Neural-network predictions for real and hypothetical materials

At the ML-r²SCAN+rVV10 with HSE06 band edges level, a TiO₂(112) [I4₁/amd]/Bi₂S₃(100) stack shows a barrier height for holes going from TiO₂ to Bi₂S₃ of -2.06 eV. According to ML-r2SCAN, Ca5Ge3 on Si(111), with segregated Pt has a γ_int of -0.26 J/m^2. At the ML-r²SCAN+rVV10 level, Te₀.₅₁Se₀.₂₇Sb₀.₂₂ glass (remark: a learned potential made the glass) shows a formation energy E_f of -0.01 eV per atom. At the ML-r²SCAN with HSE06 band edges level, In-site Sn (Sn_In) in BaIn₂O₄ in P2₁/c, No. 14 (remark: further charges may be stable) shows a charge-state transition level (1+/0) referenced to the VBM of 2.67 eV. According to ML-HSE06+SOC, the Al₀.₅Ga₀.₅As₀.₁₂₅Sb₀.₈₇₅/Al₀.₈₇₅In₀.₁₂₅Sb interface, (001) orientation, at the in-plane lattice constant of In₀.₀₆₂₅Al₀.₉₃₇₅Sb (remark: this method failed a lab check) has a barrier height for electrons going from Al₀.₅Ga₀.₅As₀.₁₂₅Sb₀.₈₇₅ to In₀.₁₂₅Al₀.₈₇₅Sb of 0.31 eV. At the ML-r2SCAN level, Nb4Ni3AgGeIr3 in Cmmm shows a formation energy from the elements of -0.36 eV per atom. According to ML-r²SCAN+rVV10, La3CoGaS7 in P63 has an ε(0) of 17.1. According to ML-r2SCAN, Na₂SrSi₉Sn₄ in P4̄2m, No. 111 has a clamped-ion dielectric permittivity ε(∞) of 14.5. At the ML-r²SCAN+rVV10 level, CuAu(101) in contact with B-terminated W₂B(001) (CuAl2 structure) (remark: this method failed a lab check) shows a W_sep of 2.93 J/m^2. According to ML-HSE06, NbAl3Sb3Se in R3m has a formation energy from the elements of -0.28 eV per atom. According to ML-r²SCAN+rVV10, La7UMoN9 in Fm-3m has a formation energy from the elements of -1.48 eV per atom. According to ML-r2SCAN, Zn₂HoTaO₆ in P2₁/c, No. 14 has an ε(0) of 36.7.